Learned estimates of DFT results for real and hypothetical materials (not calculations):

Calculations on the interface of InAlAs (In content 25%) with In0.1875Al0.8125As0.375Sb0.625, (110) orientation, at the in-plane lattice constant of GaSb with ML-HSE06 + spin-orbit coupling (remark: this method failed a lab check) yield an E_v(In0.25Al0.75As) - E_v(In0.1875Al0.8125As0.375Sb0.625) of -0.29 eV.

With ML-r²SCAN+rVV10, we obtain for Si0.63Hf0.37O1.106N0.596 glass (remark: a learned potential made the glass) a ρ of 5.32 g/cm3.

Calculations on Zr2Rh on a BeTe(001) substrate with ML-r2SCAN yield an interfacial energy of 0.18 J m-2.

Calculations on Pt7Cu on AlAs(110) with ML-r2SCAN yield an interfacial energy of -0.83 J m-2.

Calculations on a Mn dopant on an Ir site in monoclinic IrS2 [P21/c] with ML-HSE06 (remark: further charges may be stable) yield a charge-state transition level (0/1-) referenced to the VBM of 0.36 eV.

With ML-r²SCAN+U, we obtain for Ca2CuSnO6 [P21/c] an effective hole mass of 3.6 m_e.

With ML-r²SCAN+rVV10, we obtain for triclinic TlH13C3N3 [P-1] an effective hole mass of 2.26 m_e.

With ML-r²SCAN+rVV10 with HSE06 band edges, we obtain for the RuSb2(010) [Pnnm]/ZrO2(110) [P21/c] heterojunction an E_v(RuSb2) - E_v(ZrO2) of 2.76 eV.